Estimates, from a fitted model

For each compound: ML-estimated E_g [electron-volts]; ML-estimated thermal conductivity [W m⁻¹ K⁻¹]; ML-estimated formation enthalpy [eV/atom]
Na₈Al₂SiSn₂S₁₃ 2.93, 0.85, -1.19
Ga₀.₉₅Hg₀.₁Sb₀.₉Te₀.₀₅ 0.62, 4.24, -0.20
TlYO₂ (R-3m) 2.65, 2.11, -2.64
Li1.4Rb0.6S 4.22, 2.64, -1.48
Cd0.9Mg0.1Te (F-43m) 1.70, 2.20, -0.55
KYbEuSe₃ 1.88, 1.61, -2.00
Rb2DyCu3Te4 1.24, 0.79, -0.87
Li₁.₉₆Tl₀.₀₄CdGeS₄ 3.09, 2.68, -0.99
Cs₂Sn₂GeIBr₁₃ 2.37, 0.374, -1.06
LiV₂I₃O₁₃ 2.38, 1.25, -1.22
CdS₀.₉Se₀.₁ 2.27, 5.5, -0.77
Ba₃La₃Cu₅.₅C₀.₅O₁₄ 1.83, 2.45, -2.30
Sn₀.₈Ca₀.₂S 1.20, 0.85, -0.85
Ga₂CdS₀.₀₅Se₃.₉₅ 2.43, 1.88, -0.75
Rb₃Sc₅Cr₂S₆O₂₄ 3.16, 2.13, -2.41
Ba₆Ga₂GeSe₁₁ 2.11, 0.69, -1.68
Ba₃LiSn₂O₆ 2.86, 1.27, -2.42
Na₂SnMoO₆ (P2₁/c) 2.79, 2.78, -2.04
Mg₀.₂₁Mn₀.₇₉GeN₂ 2.80, 9.8, -0.49
EuHgGeS4 2.35, 1.06, -1.04
H₂C₄N₂S₂O 2.37, 2.61, 0.01
ZnWO₃.₉₂S₀.₀₈ 3.65, 2.50, -2.09
NaInS₁.₄Se₀.₆ (R-3m) 2.72, 1.57, -1.06
BaZr0.9Fe0.1O3 3.04, 4.18, -3.53